ML-r²SCAN gives ZrIr [P21/m] an Im ε$_{inter}$ at ħω = 1 eV of 30.6.
ML-r2SCAN+rVV10 gives NiCoMnTe3 [P21/m] an Im ε$_{inter}$ at ħω = 1 eV of 14.9.
ML-r²SCAN predicts that Ti$_3$Ca$_2$Mg$_3$ [P$\bar{6}$m2] has an Im ε$_{inter}$ at ħω = 1 eV of 40.6.
ML-r²SCAN gives Nb$_{10}$Al$_3$Mo$_6$Pt [P$\bar{3}$m1] an Im ε$_{inter}$ at ħω = 1 eV of 58.
ML-r²SCAN predicts that BiGeSc [C2/m] has an Im ε$_{inter}$ at ħω = 1 eV of 32.0.
ML-r²SCAN predicts that Ta$_2$Co$_8$NiAg [F$\bar{4}$3m] has an Im ε$_{inter}$ at ħω = 1 eV of 56.
ML-r²SCAN predicts that Ni$_2$Cu$_3$Hf$_3$ [P4$_2$/m] has an Im ε$_{inter}$ at ħω = 1 eV of 39.5.
ML-r²SCAN predicts that In$_6$NiGaP$_2$ [Fm$\bar{3}$m] has an Im ε$_{inter}$ at ħω = 1 eV of 36.9.
ML-r²SCAN predicts that ordered YMg$_{0.25}$Zn$_{0.75}$ [P6$_3$mc] has an Im ε$_{inter}$ at ħω = 1 eV of 21.1.
ML-r²SCAN gives YScSnSe [R3m] an Im ε$_{inter}$ at ħω = 1 eV of 20.2.
ML-r²SCAN gives Sr$_5$La$_2$Pd$_{17}$ [Cmm2] an Im ε$_{inter}$ at ħω = 1 eV of 26.0.
ML-r²SCAN predicts that PdHfSb$_2$ [P$\bar{3}$m1] has an Im ε$_{inter}$ at ħω = 1 eV of 29.8.
ML-r²SCAN gives V$_2$CrPtO [P4/mmm] an Im ε$_{inter}$ at ħω = 1 eV of 33.0.
ML-r²SCAN gives TiPd$_4$Zn$_2$Ga [P4/mmm] an Im ε$_{inter}$ at ħω = 1 eV of 21.5.
ML-r²SCAN predicts that In$_4$NbNi$_5$Sc$_5$ [R3m] has an Im ε$_{inter}$ at ħω = 1 eV of 27.4.
ML-r²SCAN gives Sr$_2$IrAu$_6$Ge [C2/m] an Im ε$_{inter}$ at ħω = 1 eV of 28.7.
ML-r²SCAN gives CaAg$_4$Al$_8$ [I4/mmm] an Im ε$_{inter}$ at ħω = 1 eV of 49.7.
ML-r²SCAN gives Mo$_4$GaSnN$_2$ [P$\bar{6}$m2] an Im ε$_{inter}$ at ħω = 1 eV of 43.8.
ML-r²SCAN predicts that Ba$_6$TiSn$_3$Pt$_{11}$Au$_{12}$ [P222$_1$] has an Im ε$_{inter}$ at ħω = 1 eV of 28.5.
ML-r²SCAN gives LaY$_2$InSi [P4/mmm] an Im ε$_{inter}$ at ħω = 1 eV of 27.8.
ML-r²SCAN gives Zr$_{10}$Sb$_7$ [P1] an Im ε$_{inter}$ at ħω = 1 eV of 35.6.
ML-r²SCAN gives Zr$_4$SnSiC$_2$ [P$\bar{6}$m2] an Im ε$_{inter}$ at ħω = 1 eV of 24.6.
ML-r2SCAN+rVV10 gives Si$_4$BiSb$_5$ [I4/mmm] an Im ε$_{inter}$ at ħω = 1 eV of 48.2.
ML-r²SCAN gives TlLa$_5$Te$_6$ [C2/m] an Im ε$_{inter}$ at ħω = 1 eV of 6.0.
ML-r²SCAN gives ScHf$_2$Ni$_9$ [P4/mmm] an Im ε$_{inter}$ at ħω = 1 eV of 9.4.
ML-r²SCAN predicts that TaIrP [Pnma] has an Im ε$_{inter}$ at ħω = 1 eV of 22.1.
ML-r²SCAN predicts that Pr$_2$CuAgP$_2$ [P$\bar{6}$m2] has an Im ε$_{inter}$ at ħω = 1 eV of 6.8.
ML-r²SCAN gives Al$_{10}$Zn$_7$CuNi$_7$ [R$\bar{3}$m] an Im ε$_{inter}$ at ħω = 1 eV of 15.9.
ML-r²SCAN gives Rh$_4$AgAu [P4/mmm] an Im ε$_{inter}$ at ħω = 1 eV of 71.
ML-r²SCAN gives YHfAg$_6$ [Pmm2] an Im ε$_{inter}$ at ħω = 1 eV of 31.2.
ML-r²SCAN gives Sc2CuSi3 [Fmmm] an Im ε$_{inter}$ at ħω = 1 eV of 23.1.
ML-r²SCAN gives La$_4$TiTe$_3$O$_2$ [P4/m] an Im ε$_{inter}$ at ħω = 1 eV of 11.6.